Task: estimate the ML-HSE result for substitutional Mn on the Zr site (MnZr) in ZrF4 (P2_1/c, monoclinic) (remark: further charges may be stable).
Answer: ε(-/0) − Ev 2.9 eV

Task: estimate the ML-r2SCAN with HSE06 band edges result for substitutional F on the O site (FO) in MgSeO4 (Cmcm, orthorhombic) (remark: further charges may be stable).
Answer: ε(-/0) − Ev 2.8 eV

Q: What does ML-HSE give for Ni on Sn's site in BaZnSnS4 (Fdd2) (remark: further charges may be stable)?
A: The ε(-/0) − Ev is 0.9 eV.

Q: What does ML-r2SCAN+rVV10 with HSE06 band edges give for substitutional Pb on the Bi site (PbBi) in Al2BiSb (I-42d, tetragonal) (remark: further charges may be stable)?
A: The ε(-/0) − Ev is 0.0 eV.

Q: What does ML-HSE give for antisite Zn on the In sublattice (ZnIn) in ZnIn2O4 (Fd-3m, cubic) (remark: further charges may be stable)?
A: The ε(-/0) − Ev is 0.7 eV.

Task: estimate the ML-r2SCAN with HSE06 band edges result for substitutional Se on the Sb site (SeSb) in SrAl2Sb2O7 (R32, rhombohedral) (remark: further charges may be stable).
Answer: ε(-/0) − Ev 3.4 eV

Task: estimate the ML-r2SCAN with HSE06 band edges result for substitutional Cl on the O site (ClO) in CuScO2 (R-3m, rhombohedral) (remark: further charges may be stable).
Answer: ε(-/0) − Ev 2.9 eV

Task: estimate the ML-HSE result for substitutional Co on the Nb site (CoNb) in scheelite LaNbO4 (remark: further charges may be stable).
Answer: ε(-/0) − Ev 1.5 eV

Q: What does ML-HSE give for a Te monovacancy (VTe) in Mg3ZnTe4 (P-4m2, tetragonal) (remark: further charges may be stable)?
A: The ε(-/0) − Ev is 2.5 eV.

Task: estimate the ML-HSE result for substitutional Rh on the Si site (RhSi) in Si3P4 (P-43m, cubic) (remark: further charges may be stable).
Answer: ε(-/0) − Ev 0.8 eV

Task: estimate the ML-HSE result for substitutional Fe on the Sb site (FeSb) in Ba2AgSb (Fm-3m, cubic) (remark: further charges may be stable).
Answer: ε(-/0) − Ev 0.2 eV

Q: What does ML-r2SCAN with HSE06 band edges give for Li on Ca's site in Ca3AlP3 (Pnma) (remark: further charges may be stable)?
A: The ε(-/0) − Ev is 0.2 eV.

Q: What does ML-HSE give for N on O's site in Zn4O(AsO4)2 (P21/c) (remark: further charges may be stable)?
A: The ε(-/0) − Ev is 1.5 eV.

Q: What does ML-r2SCAN+rVV10 with HSE06 band edges give for Si on As's site in La3CuAs5S11 (P-31m) (remark: further charges may be stable)?
A: The ε(-/0) − Ev is 0.7 eV.

Task: estimate the ML-r2SCAN+rVV10 with HSE06 band edges result for substitutional Al on the Si site (AlSi) in CdSiS3 (P2_1, monoclinic) (remark: further charges may be stable).
Answer: ε(-/0) − Ev 0.8 eV

Task: estimate the ML-HSE result for a Ni monovacancy (VNi) in CsNiS3 (P2_1/c, monoclinic) (remark: further charges may be stable).
Answer: ε(-/0) − Ev 1.0 eV